Estimated by a model fitted to DFT

[ML-estimated r2SCAN+rVV10] cubic ThN(100)/rhombohedral SbI3(10-11) (remark: this method failed a lab check: work of separation): separation work = 1.35 J/m2
[ML-estimated r2SCAN+rVV10] hexagonal LiPd(10-10)/hexagonal Ta5N6(0001): separation work = 2.84 J/m2
[ML-estimated r2SCAN+rVV10] Pnnm FeAs2(001) on Fm-3m SnF3(111): separation work = 0.77 J/m2
[ML-estimated r2SCAN+rVV10] MgCu2-type YNi2(111)/hexagonal Co(0001): separation work = 3.57 J/m2
[ML-estimated r2SCAN+rVV10] orthorhombic PtSi(011)/rhombohedral MgAl2Se4(0001) (remark: this method failed a lab check: work of separation): separation work = 0.33 J/m2
[ML-estimated r2SCAN+rVV10] Pm-3m HoHg(100) on P-3m1 PdTe2(0001): separation work = 2.71 J/m2
[ML-estimated r2SCAN+rVV10] trigonal Ti6O(0001)/corundum-type Mg4Nb2O9(0001) (remark: this method failed a lab check: work of separation): separation work = 2.92 J/m2
[ML-estimated r2SCAN+rVV10] tetragonal HfSiS(001)/orthorhombic TiSi(110): separation work = 0.83 J/m2
[ML-estimated r2SCAN+rVV10] cubic CrN(100)/orthorhombic Ba3P4(110): separation work = 1.03 J/m2
[ML-estimated r2SCAN+rVV10] orthorhombic SrSn(010)/orthorhombic Hf3AlN(021): separation work = 1.51 J/m2
[ML-estimated r2SCAN+rVV10] tetragonal NbAs(001)/NaCl-type NaI(110) (remark: this method failed a lab check: work of separation): separation work = 0.9 J/m2
[ML-estimated r2SCAN+rVV10] interface between NiAl(110) and Zr-terminated orthorhombic perovskite-structured SrZrO3(010) (remark: this method failed a lab check: a work of adhesion's change between two substrates): ideal work of separation (W_sep) = 1.29 J/m2